Estimated by a model fitted to DFT

Compound & Method & Remark & Work of separation [J/m²] \\
\hline
Al(111) on La-ended La2SiO5(010) (X1 oxyorthosilicate structure) & surrogate r²SCAN+rVV10 & this method failed a lab check: a work of adhesion's change between two substrates & 1.32 \\
LaTe(100) [Fm$\bar{3}$m]/Pd$_7$Se$_4$(100) [P2$_1$2$_1$2] interface & surrogate r²SCAN+rVV10 & - & 2.22 \\
BaSiO$_3$(001) [P2$_1$2$_1$2$_1$]/Ga$_2$O$_3$(100) [C2/m] interface & surrogate r²SCAN+rVV10 & - & 1.1 \\
ScPO$_4$(100) [I4$_1$/amd]/GeO$_2$(110) [P4$_2$/mnm] interface & surrogate r²SCAN+rVV10 & - & 0.34 \\
Ta$_5$B$_6$(010) [Cmmm]/HfZrO$_4$(001) [P2$_1$] [ferroelectric hafnia (100)] interface & surrogate r²SCAN+rVV10 & this method failed a lab check: work of separation & 1.58 \\
BeF$_2$(10$\bar{1}$1) [P3$_1$21]/NdCuS$_2$(001) [P2$_1$/c] interface & surrogate r²SCAN+rVV10 & - & 0.84 \\
ScGe(010) [Cmcm]/W(110) [Im$\bar{3}$m] interface & surrogate r²SCAN+rVV10 & - & 3.21 \\
P-6m2 NbN(10-12) on P42/mnm V8N(100) & surrogate r²SCAN+rVV10 & - & 5.15 \\